Estimated by a model fitted to DFT

{"formula": "MgO", "sg": "Fm-3m", "case": "Be on Mg's site next to Ga on O's site", "xc": "ML-estimated HSE06", "remark": "shallow levels aren't counted", "acceptor ionization energy (0/1-) [eV]": 3.88}
{"formula": "alpha-quartz SiO2", "sg": "P3_221, no. 154", "case": "interstitial N paired with a Be substitutional on Si", "xc": "estimated HSE06", "remark": "shallow levels aren't counted", "double acceptor level (1-/2-) above Ev [eV]": 5.93}
{"formula": "HfO2", "sg": "Pca21", "case": "Ag on Hf's site next to C on O's site", "xc": "ML-predicted HSE06", "remark": "shallow levels aren't counted", "double acceptor level (1-/2-) above Ev [eV]": 3.78}
{"formula": "wurtzite AlN", "case": "interstitial Cr paired with a C substitutional on Al", "xc": "ML-estimated HSE06", "remark": "shallow levels aren't counted", "double acceptor level (1-/2-) above Ev [eV]": 4.67}